compound	symmetry	case	theory	remark	result
YFeOs	Pnma	-	ML-PBEsol + SOC	-	intrinsic resistivity at 300 K 91 μΩ cm
zirconium disilicide (021)/BaHfN2(001) interface, lattice match 2	-	-	ML-r2SCAN+rVV10 with HSE06 band edges	this method failed a lab check	E_c − E_F at the interface 1.68 eV
Hf0.36Zr0.28Al0.22Mg0.14O0.7N0.7 glass	-	-	ML-r2SCAN+rVV10	a learned potential made the glass	formation energy per atom -2.48 eV per atom
Ni2BPd	R3	(01-12) surface	ML-r2SCAN meta-GGA	-	vacuum work function 4.87 eV
LaPd3Sn2	P6/mmm	-	ML-r2SCAN meta-GGA	-	predicted energy band gap 0.00 eV
β-Al0.5Ga1.5O3/β-In0.5Ga1.5O3 on β-Al1.25In0.5Ga0.25O3(−201)	-	-	an ML model of a dielectric-dependent hybrid + SOC	this method failed a lab check	CBO (β-In0.5Ga1.5O3 relative to β-Al0.5Ga1.5O3) -0.45 eV
Zn4TeSe3(111) slab	P-43m	-	ML-r2SCAN+rVV10	-	IP 5.62 eV
Ag3SbSe2S2	C2	Co interstitial	an ML model of the study of a defect (r2SCAN+rVV10, against HSE06's band edges)	further charges may be stable	defect formation energy for a midgap Fermi level, minimized over the allowed atomic chemical potentials 1.48 eV
Cs4PtAu2	Pnma	-	ML-r2SCAN meta-GGA	-	plasma energy 1.32 eV
Ge66S18Sb16 glass	-	-	ML-r2SCAN+rVV10	a learned potential made the glass	Young modulus 58 GPa
copper(100)/cubic cadmium sulfide (110) interface	-	-	ML-r2SCAN+rVV10 with HSE06 band edges	this method failed a lab check	E_c − E_F at the interface 0.15 eV
Tl5V3O12	Ia-3d	-	ML-r2SCAN+U+rVV10	-	bulk modulus B_0 76 GPa